Surrogate-model predictions

rhombohedral Y2C(0001)/trigonal SrMg2Bi2(0001) junction by estimated r²SCAN+rVV10 (remark: this method failed a lab check: work of separation) → work of separation 1.32 J m⁻²
Pm-3m BaSnO3(100) on Pn-3m Ag2O(100) by estimated r²SCAN+rVV10 → work of separation 1.86 J m⁻²